Estimated by a model fitted to DFT

ML-predicted HSE06 predicts that the O_Hf-Si_Hf complex in monoclinic HfO2 has a binding energy with pair and constituents neutral of 0.97 eV.